# Properties predicted by machine learning for materials that may not exist (not calculations)

We ran ML-r2SCAN meta-GGA on GaTi2VO8 (No. 13) and found that its effective mass of electrons is 3.8 m0.
When LaSbO4 (No. 30) is calculated with ML-r2SCAN meta-GGA, the effective mass of electrons is 0.55 m0.
We ran ML-r2SCAN+U on K2Mn(SeO4)2·6H2O (P21/c) and found that its effective mass of electrons is 0.59 m0.
We ran ML-r2SCAN meta-GGA on NaCdIn2(PS4)3 (No. 15) and found that its effective mass of electrons is 1.42 m0.
When Cu4CoGe2S7 (No. 5) is calculated with ML-r2SCAN meta-GGA, the effective mass of electrons is 3.3 m0.
When CaCd3SbBr5 (No. 14) is calculated with ML-r2SCAN+rVV10, the effective mass of electrons is 0.28 m0.
We ran ML-r2SCAN+rVV10 on Zn(FO3)2·2H2O (No. 14) and found that its effective mass of electrons is 6.7 m0.
When Zn2P2Se6 (No. 12) is calculated with ML-r2SCAN+rVV10, the effective mass of electrons is 0.219 m0.
When Na2UCl6 (No. 12) is calculated with ML-r2SCAN+U, the effective mass of electrons is 20.1 m0.
We ran ML-r2SCAN+rVV10 on Sr3P2 (No. 62) and found that its effective mass of electrons is 0.41 m0.
We ran ML-r2SCAN+rVV10 on H19C10N3O3 (No. 2) and found that its effective mass of electrons is 7.3 m0.
When CeZnZr3N6 (No. 36) is calculated with ML-r2SCAN meta-GGA, the effective mass of electrons is 5.6 m0.